# Estimates from a network trained on simulations (not calculations)

Pt6Zn2Si (Fm-3m) by ML-r2SCAN -> interband ε2 (0.5 eV) 32.1
tetragonal CaLa$_4$ZnCu$_5$ (#139) by ML-r2SCAN -> interband ε2 (0.5 eV) 79
hexagonal MoIr$_5$ (#189) by ML-r2SCAN -> interband ε2 (0.5 eV) 119
trigonal BaLuZn$_2$Sb$_2$ (#164) by ML-r2SCAN+rVV10 -> interband ε2 (0.5 eV) 7.6